To the reader: each result here is what a machine-learned model estimates the named functional would give, not a calculation or measurement. Some random noise has been added.

The ML-predicted r2SCAN+rVV10 prediction for the interfacial work of separation of In(101) on Al-ended LiAlO2(101) (γ-LiAlO2 structure) with a sheet density of 1.1e15 S atoms per cm² where the two meet (remark: this method failed a lab check: a work of adhesion's change between two substrates) is 1.25 J/m².
As for the Pt(111)/ReO3(110) (rhenium trioxide structure) stack with 12.6 atoms of Cl per square nanometre between the layers (remark: this method has passed no lab check, and failed one on pairs that react), the relaxed adhesion energy (work per area to split the interface, minimized over which surface keeps the impurity) with ML-predicted r2SCAN+rVV10 comes out at 0.7 J/m².
With the ML-predicted r2SCAN+rVV10 functional, the work of separation after relaxation for Pt(001) bonded to HfO2(-111) (baddeleyite structure) with O at an areal density of 13.7 nm^-2 in between (remark: this method failed a lab check: a work of adhesion's change between two substrates) works out to about 0.63 J/m².
The ML-predicted r2SCAN+rVV10 data give the relaxed separation work (lower of the values for leaving the impurity on the film or on the substrate) for rutile-type TiO2(100) coated with Ir(001), with B at a dose of 6.2e14 cm^-2 at the boundary (remark: this method failed a lab check: a work of adhesion's change between two substrates) as 1.50 J/m².
Next is Y2O3(110) (bixbyite structure) covered first with 5.1e14 Zr atoms per square centimetre and then with Ir(001) (remark: this method failed a lab check: a work of adhesion's change between two substrates), where ML-predicted r2SCAN+rVV10 puts the work of separation (relaxed, with the impurity staying on whichever surface gives the lower energy) at 2.76 J/m2.
The ML-predicted r2SCAN prediction for the relaxed work of separation (cost per unit area of detaching the film, with the impurity on the more favourable face) of Nb(110) bonded to N-ended Ta2N(-12-11) (ε-Fe2N structure) with P at a coverage of 1.00 ML in between (remark: not checked against measurements) is about 1.87 J/m².
Density functional theory with ML-predicted r2SCAN puts the separation energy per unit area (after relaxation, impurity kept on the side that minimizes the energy) for the Cu3Au(111)/CrB-type VB(101) stack with C at an areal density of 4.4 nm^-2 between the layers (remark: not checked against measurements) at 2.2 J/m².
The separation energy per unit area (after relaxation, impurity kept on the side that minimizes the energy) obtained with ML-predicted r2SCAN+rVV10 for a film of Mo(110) on rock salt-type ZrN(110) with 12.4 atoms/nm² of B at the interface (remark: this method has passed no lab check, and failed one on pairs that react) is about 4.4 J/m2.
Density functional theory with ML-predicted r2SCAN+rVV10 puts the film-substrate work of separation (including relaxation, with the impurity remaining on the surface where it is more stable) for Cr(110) on bixbyite-type Y2O3(110) with 7.6 atoms of N per square nanometre where the two meet (remark: this method failed a lab check: a work of adhesion's change between two substrates) at 0.98 J/m2.
At the ML-predicted r2SCAN level, the work of separation (relaxed, with the impurity staying on whichever surface gives the lower energy) for the Mg(0001)/fluorite-type CaF2(111) interface after the addition of an amount of C equivalent to 0.92 ML (remark: not checked against measurements) is about 0.85 J/m2.
In the case of the Cr(110)/SiO2(111) (α-cristobalite structure) boundary decorated with Si at a coverage of 0.11 ML (remark: not checked against measurements), the impurity-modified work of separation from ML-predicted r2SCAN is 0.81 J/m².
Method: ML-predicted r2SCAN; property: impurity-modified work of separation; structure: In(101) deposited over an amount of S equivalent to 1.05 ML on BaWO4(001) (scheelite structure) (remark: not checked against measurements); value: 0.22 J/m².
Here the impurity-modified work of separation for TaB(111) (CrB structure) coated with Ru(0001), with Ti at an areal density of 9.8 nm^-2 at the boundary (remark: this method has passed no lab check, and failed one on pairs that react) is given by ML-predicted r2SCAN+rVV10 as 5.5 J/m².
We consider an overlayer of Pt(111) on scheelite-type SrMoO4(001) with Zr at a dose of 5.7e14 cm^-2 at the buried interface (remark: this method failed a lab check: a work of adhesion's change between two substrates), for which the ML-predicted r2SCAN+rVV10 work of separation (relaxed separated slabs minus the joined interface, per unit area, with the impurity on its preferred side) is 1.27 J/m².
Our ML-predicted r2SCAN+rVV10 estimate of the relaxed work of separation for orthorhombic perovskite-type LaInO3(001) coated with Pt(111), with 9.2e14 atoms/cm² of S at the boundary (remark: this method failed a lab check: a work of adhesion's change between two substrates) is 0.7 J/m2.
In ML-predicted r2SCAN, the impurity-modified work of separation associated with the Sb(0001)-on-Ta2Si(101) (CuAl2 structure) interface carrying 1.3e15 atoms/cm² of S (remark: not checked against measurements) is 0.12 J/m².
Checked the ML-predicted r2SCAN+rVV10 work of separation (relaxed, with the impurity staying on whichever surface gives the lower energy) for HfO2(101) (tetragonal zirconia structure) covered first with 3.0 atoms/nm² of N and then with Rh(001) (remark: this method failed a lab check: a work of adhesion's change between two substrates) and got about 1.23 J/m2.
